ML estimates:

## Ir1 S3 Sc1 (space group P-1, triclinic)
ML-r²SCAN results
remark: without LO-TO splitting
highest Γ-point phonon frequency: 395 cm-1

## Li2Mg2HfO5 (space group C2/m), at 300 K
ML-r²SCAN results
phonon thermal conductivity of the isotopically pure crystal: 6 W/m·K